None of the values below was calculated or measured; each is a machine-learned estimate of what the named method would yield. Some random noise has been added.

Evaluating the work of separation after relaxation for the indium(101)/TiSi-ended Mn5Si3-type pentatitanium trisilicide (0001) interface after the addition of a sheet density of 3.5e14 nitrogen atoms per cm² (remark: this method has passed no lab check, and failed one on pairs that react) with ML-estimated r2SCAN+rVV10 gives 1.44 J m⁻².
For the nickel monoaluminide (110)-on-N-ended tantalum nitride (10-12) (tungsten carbide type) interface carrying 8.0 oxygen atoms per square nanometre (remark: this method has passed no lab check, and failed one on pairs that react), we find the ML-estimated r2SCAN+rVV10 relaxed adhesion energy (work per area to split the interface, minimized over which surface keeps the impurity) to be about 1.42 J m⁻².
Note that the ML-estimated DFT (r2SCAN) best-site segregation energy for the PtSn4/SiGe(110) interface with a substitutional antimony atom (remark: an idealized interface) is about -0.96 eV.
If ML-estimated DFT (r2SCAN) is used for the Ru_i defect at the interface of silicon(001) with an overlayer of a-Al0.6Si0.4O1.7 (remark: an idealized interface; a learned potential made the glass), the resulting segregation energy (best interface site versus semiconductor bulk, negative values favour pile-up) is -0.1 eV.
ML-estimated hybrid DFT (HSE06) binding energy E_b for neutral defects (> 0 is attractive) for the (Sr_W + V_S) complex in 2H-WS2 (P6_3/mmc): 2.5 eV.
For a system consisting of the Ru<sub>Si</sub>–Cd<sub>Si</sub> complex in elemental silicon-I, the ML-estimated hybrid DFT (HSE06) binding energy E<sub>b</sub> for neutral defects (> 0 is attractive) is 0.4 eV.
The ML-estimated r2SCAN+rVV10 result for the relaxed separation energy per unit area of a film of copper(111) on anti-rutile-type dititanium nitride (111) with 6.2e14 hydrogen atoms per square centimetre at the interface (remark: this method has passed no lab check, and failed one on pairs that react) is about 2.09 J m⁻².
With ML-estimated hybrid DFT (HSE06), the binding energy for neutral pair from neutral constituents (energy released on pairing) for the Taᵢ–La_Ge complex in α-germanium is about 2.2 eV.
Going by ML-estimated hybrid DFT (HSE06), the binding energy (positive if they attract) (between neutral defects) for Ta on the Cd site paired with a Te vacancy defect in CdTe should be about 0.5 eV.
The ML-estimated DFT (r2SCAN) data give the interface segregation energy (referenced to the dopant inside the semiconductor, negative if the best interface site attracts it) for nickel at an interstitial site at the interface of dizirconium silicide on SiGe(110) (remark: an idealized interface) as -1.2 eV.
For the binding energy of the complex (energy released on pairing) for neutral pair from neutral constituents of a pair made of gold replacing germanium and chromium replacing germanium in zinc-blende SiGe (an ordered alloy), ML-estimated hybrid DFT (HSE06) yields 0.69 eV.
The relaxed separation work (lower of the values for leaving the impurity on the film or on the substrate) that ML-estimated DFT (r2SCAN) assigns to aluminum(111) in contact with N-ended antiperovskite-type Ti3AlN(001) across an interface containing 7.1 atoms/nm² of oxygen (remark: not checked against measurements) is about 0.84 J m⁻².
Checked the ML-estimated hybrid DFT (HSE06) binding energy Eb for neutral defects (positive = bound) for Bi on Zr's site next to interstitial Cr in monoclinic ZrO2 (P21/c) and got 1.6 eV.
The value we adopt for the ML-estimated DFT (r2SCAN) solute segregation energy (energy with the dopant at its preferred interface site less that with it in the semiconductor) of the scandium diboride (relaxed from COD 1510831)/SiGe(001) interface with substitutional boron on the Si site (remark: an idealized interface) is -0.39 eV.
The binding energy (positive if they attract) (between neutral defects) for the $\mathrm{Cr_{i}}$-$\mathrm{Li_{Ge}}$ associate in zinc-blende SiGe (No. 216, compositionally ordered alloy), according to ML-estimated hybrid DFT (HSE06), is 2.3 eV.
For the segregation energy (dopant energy at the best interface site minus that inside the semiconductor) of an interstitial hafnium atom at the boundary between silicon(111) and a film of erbium (hcp) (remark: an idealized interface), ML-estimated DFT (r2SCAN) yields about -0.91 eV.
